Properties predicted by machine learning for possibly hypothetical materials (not simulated directly):

| Crystal | Theory | Remark | Estimated optical band gap (Tauc) [eV] |
|---|---|---|---|
| amorphous Si19Se81 | ML-r²SCAN with HSE06's shift | a learned potential made the glass; this method failed a lab check | 1.76 |
| amorphous Al44Ti35Sr21 oxide | ML-r²SCAN with HSE06's shift | a learned potential made the glass; this method failed a lab check | 4.60 |
| Ga11Ta9Te63Se17 glass | ML-r²SCAN with HSE06's shift | a learned potential made the glass; this method failed a lab check | 0.79 |
| 71HfO2-29B2O3 glass (mol%) | ML-r²SCAN with HSE06's shift | a learned potential made the glass; this method failed a lab check | 5.86 |
| Ta0.71Si0.29O1.433N0.614 glass | ML-r²SCAN with HSE06's shift | a learned potential made the glass; this method failed a lab check | 3.60 |
| glassy Sn21Ge22Ga40Sb17 | ML-r²SCAN with HSE06's shift | a learned potential made the glass; this method failed a lab check | 0.34 |
| 68.1Nb2O5-31.9SiO2 glass (mol%) | ML-r²SCAN with HSE06's shift | a learned potential made the glass; this method failed a lab check | 4.26 |
| amorphous Al60Ta24Hf16 oxide | ML-r²SCAN with HSE06's shift | a learned potential made the glass; this method failed a lab check | 5.03 |
| 33.8Ta2O5-34.5BaO-21.6CaO-10.1La2O3 glass (mol%) | ML-r²SCAN with HSE06's shift | a learned potential made the glass; this method failed a lab check | 5.22 |
| amorphous As22Ga11Ag4Se63 | ML-r²SCAN with HSE06's shift | a learned potential made the glass; this method failed a lab check | 1.39 |
| 49.5Lu2O3-30.6Al2O3-19.8GeO2 glass (mol%) | ML-r²SCAN with HSE06's shift | a learned potential made the glass; this method failed a lab check | 5.06 |
| amorphous As oxide | ML-r²SCAN with HSE06's shift | a learned potential made the glass; this method failed a lab check | 4.26 |